# Approximate values from a learned model for materials that may not exist (not simulated directly)

Calculations on monolayer WS2 on In(101) with ML-r2SCAN+rVV10 with HSE06 band edges (remark: this method failed a lab check) yield an n-type barrier height of 0.35 eV.

With ML-r2SCAN+rVV10 with HSE06 band edges, we obtain for the CoSi₂(111)/1L-SnS₂ junction (remark: this method failed a lab check) an n-type barrier height of 0.15 eV.

Calculations on monolayer arsenene on W(110) with ML-r2SCAN+rVV10 with HSE06 band edges (remark: this method failed a lab check) yield an n-type barrier height of 0.88 eV.

With ML-r2SCAN+rVV10 with HSE06 band edges, we obtain for monolayer α-In2Se3 (octahedral In down) on Y(0001) (remark: this method failed a lab check) an n-type barrier height of 0.05 eV.

With ML-r2SCAN+rVV10 with HSE06 band edges, we obtain for the Td-WTe₂/1L-HfS₂ junction (remark: this method failed a lab check) an n-type barrier height of 0.24 eV.

Calculations on monolayer antimonene on Nb2CS2 with ML-r2SCAN+rVV10 with HSE06 band edges (remark: this method failed a lab check) yield an n-type barrier height of 1.59 eV.

With ML-r2SCAN+rVV10 with HSE06 band edges, we obtain for monolayer GaTe on Ni(111) (remark: this method failed a lab check) an n-type barrier height of 0.70 eV.

With ML-r2SCAN+rVV10 with HSE06 band edges, we obtain for the TaSe₂/1L-ZrSe₂ junction (remark: this method failed a lab check) an n-type barrier height of 0.64 eV.

Calculations on monolayer MoSe2 on Fe(100) with ML-r2SCAN+rVV10 with HSE06 band edges (remark: this method failed a lab check) yield an n-type barrier height of 0.53 eV.

Calculations on the Pd(110)/1L-GeSe junction with ML-r2SCAN+rVV10 with HSE06 band edges (remark: this method failed a lab check) yield an n-type barrier height of 1.00 eV.

Calculations on the Nb₂CS₂/1L-GeS junction with ML-r2SCAN+rVV10 with HSE06 band edges (remark: this method failed a lab check) yield an n-type barrier height of 2.15 eV.

With ML-r2SCAN+rVV10 with HSE06 band edges, we obtain for the Cd(101̄0)/1L-BiOI junction (remark: this method failed a lab check) an n-type barrier height of -0.42 eV.

With ML-r2SCAN+rVV10 with HSE06 band edges, we obtain for the Pt₃Sn(111)/1L-SnO junction (remark: this method failed a lab check) an n-type barrier height of 1.53 eV.

Calculations on monolayer PdSe2 on IrTe2 with ML-r2SCAN+rVV10 with HSE06 band edges (remark: this method failed a lab check) yield an n-type barrier height of 1.21 eV.

Calculations on monolayer PtTe2 on WSi2(110) with ML-r2SCAN+rVV10 with HSE06 band edges (remark: this method failed a lab check) yield an n-type barrier height of 0.83 eV.

Calculations on monolayer ZrS3 on Tl(10-10) with ML-r2SCAN+rVV10 with HSE06 band edges (remark: this method failed a lab check) yield an n-type barrier height of 0.05 eV.

With ML-r2SCAN+rVV10 with HSE06 band edges, we obtain for the CoSi₂(110)/1L-BiOI junction (remark: this method failed a lab check) an n-type barrier height of -0.26 eV.

Calculations on the VS₂/1L-MoSSe (S side down) junction with ML-r2SCAN+rVV10 with HSE06 band edges (remark: this method failed a lab check) yield an n-type barrier height of 1.11 eV.

With ML-r2SCAN+rVV10 with HSE06 band edges, we obtain for the AuAl₂(111)/1L-MoSi₂N₄ junction (remark: this method failed a lab check) an n-type barrier height of 0.35 eV.

Calculations on the Au(110)/1L-BiOBr junction with ML-r2SCAN+rVV10 with HSE06 band edges (remark: this method failed a lab check) yield an n-type barrier height of -0.28 eV.

Calculations on the In(101)/1L-BiOCl junction with ML-r2SCAN+rVV10 with HSE06 band edges (remark: this method failed a lab check) yield an n-type barrier height of -0.31 eV.

With ML-r2SCAN+rVV10 with HSE06 band edges, we obtain for monolayer GeSe on Ru(10-11) (remark: this method failed a lab check) an n-type barrier height of 0.75 eV.

Calculations on the Al(110)/1L-BiOBr junction with ML-r2SCAN+rVV10 with HSE06 band edges (remark: this method failed a lab check) yield an n-type barrier height of -0.51 eV.

With ML-r2SCAN+rVV10 with HSE06 band edges, we obtain for the NbS₂/1L-MoS₂ junction (remark: this method failed a lab check) an n-type barrier height of 1.74 eV.